Machine-learning estimates for known or invented materials (not first-principles results).

According to ML-r²SCAN, ZrN (space group P-6m2) has a Θ$_{D}$ of 670 K.
According to ML-r²SCAN, rhombohedral Al$_{5}$La$_{12}$Mg$_{4}$Si$_{3}$ (space group R3m) has a Θ$_{D}$ of 247 K.